Machine-learning estimates, not calculations

ML-predicted r2SCAN+rVV10 gives P4/nmm TaMoN(001) on Cmcm ZrGe2(001) a work of separation of 1.58 J/m². ML-predicted r2SCAN+rVV10 gives a film of hexagonal Hf (10-10) on orthorhombic YGe (001) a work of separation of 2.42 J/m². ML-predicted r2SCAN+rVV10 predicts that a film of orthorhombic SrHfO3 (001) on cubic GaAs (100) has a work of separation of 1.03 J/m². ML-predicted r2SCAN+rVV10 predicts that a film of orthorhombic LaRh (010) on defect chalcopyrite ZnIn2Te4 (100) (remark: this method failed a lab check: work of separation) has a work of separation of 1.28 J/m². ML-predicted r2SCAN+rVV10 gives I-4 ZnIn2Te4(100) on P4/nmm PrOI(001) a work of separation of 0.15 J/m². ML-predicted r2SCAN+rVV10 predicts that a film of SiC (110) [F-43m] on hexagonal NaO (10-10) has a work of separation of 1.99 J/m². ML-predicted r2SCAN+rVV10 gives a film of orthorhombic Ir2Si (001) on rhombohedral Ba2NF (10-14) (remark: this method failed a lab check: work of separation) a work of separation of 2.19 J/m². ML-predicted r2SCAN+rVV10 predicts that a film of body-centered cubic K (110) on orthorhombic Cu2GeTe3 (101) has a work of separation of 0.91 J/m². ML-predicted r2SCAN+rVV10 predicts that a film of hexagonal Ru (10-10) on hexagonal LaCu2 (10-11) has a work of separation of 3.64 J/m². ML-predicted r2SCAN+rVV10 gives a film of hexagonal Ti2InN (0001) on cubic YPd3 (111) a work of separation of 3.77 J/m². ML-predicted r2SCAN+rVV10 gives a film of hexagonal ScB2 (11-20) on α-Co2Si (101) a work of separation of 4.43 J/m². ML-predicted r2SCAN+rVV10 predicts that a film of rhombohedral As (0001) on cubic Si (111) (remark: this method failed a lab check: work of separation) has a work of separation of 1.38 J/m². ML-predicted r2SCAN+rVV10 gives P63/mmc SrCuAs(10-10) on Im-3 IrAs3(100) a work of separation of 1.29 J/m². ML-predicted r2SCAN+rVV10 gives P-31m SrSb2O6(10-11) on R-3 MgTiO3(01-12) a work of separation of 0.98 J/m². ML-predicted r2SCAN+rVV10 predicts that a film of cubic KBr (110) on cubic antiperovskite Sr3BiN (110) has a work of separation of 0.44 J/m². ML-predicted r2SCAN+rVV10 gives Fm-3m Co2MnGe(100) on R-3m Al4C3(0001) (remark: this method failed a lab check: work of separation) a work of separation of 2.72 J/m². ML-predicted r2SCAN+rVV10 gives a film of monoclinic MoO2 (100) on cubic ScPt3 (111) a work of separation of 2.46 J/m². ML-predicted r2SCAN+rVV10 predicts that a film of body-centered cubic K (111) on TiAl3-type NbGa3 (101) has a work of separation of 1.12 J/m². ML-predicted r2SCAN+rVV10 gives a film of rhombohedral SrSn2As2 (0001) on rhombohedral YI3 (0001) (remark: this method failed a lab check: work of separation) a work of separation of 0.27 J/m². ML-predicted r2SCAN+rVV10 predicts that a film of cubic ScPt (110) on tetragonal BAsO4 (100) (remark: this method failed a lab check: work of separation) has a work of separation of 2.8 J/m². ML-predicted r2SCAN+rVV10 predicts that a film of hexagonal WSe2 (0001) on hexagonal CuScO2 (10-10) has a work of separation of 0.34 J/m². ML-predicted r2SCAN+rVV10 gives a film of δ-TaNi3 (010) on half-Heusler TmNiSb (110) (remark: this method failed a lab check: work of separation) a work of separation of 3.35 J/m². ML-predicted r2SCAN+rVV10 predicts that I4/mmm WSi2(110) on Cmmm Ta5B6(010) has a work of separation of 5 J/m². ML-predicted r2SCAN+rVV10 predicts that a film of tetragonal YB4 (001) on zinc-blende BN (100) (remark: this method failed a lab check: work of separation) has a work of separation of 3.77 J/m². ML-predicted r2SCAN+rVV10 gives P2/c ZnWO4(010) on Pnma Ca2Ge(001) a work of separation of 1.47 J/m². ML-predicted r2SCAN+rVV10 predicts that a film of cubic Si (100) on hexagonal MoS2 (0001) has a work of separation of 0.68 J/m². ML-predicted r2SCAN+rVV10 predicts that Pm-3n W(110) on Pca21 HfO2(110) (remark: this method failed a lab check: work of separation) has a work of separation of 3.04 J/m². ML-predicted r2SCAN+rVV10 predicts that a film of tetragonal Mo2N (100) on D0a Cu3Al (001) has a work of separation of 2.91 J/m². ML-predicted r2SCAN+rVV10 gives a film of orthorhombic BaPd (010) on hexagonal MnSb (10-10) a work of separation of 1.23 J/m². ML-predicted r2SCAN+rVV10 predicts that a film of orthorhombic Ti6Ge5 (010) on tetragonal SnO (001) (remark: this method failed a lab check: work of separation) has a work of separation of 0.92 J/m². ML-predicted r2SCAN+rVV10 gives a film of monoclinic Sr2Ru3O10 (10-1) on rhombohedral perovskite LaCuO3 (01-12) a work of separation of 1.58 J/m². ML-predicted r2SCAN+rVV10 gives Fm-3m Ag(100) on P-6m2 LiPd(0001) a work of separation of 2.38 J/m².